Surrogate-model predictions

crystal, space group, system, method, remark, result
zinc-blende GaAs, F-43m, Cl on As's site next to Ta on Ga's site, ML-predicted HSE06 hybrid DFT, shallow levels aren't counted, transition level above valence band (+2/+1) 0.88 eV
monoclinic HfO2, P21/c, C on Hf's site next to interstitial Cu, estimated HSE06 hybrid DFT, shallow levels aren't counted, transition level below conduction band (+2/+1) 3.25 eV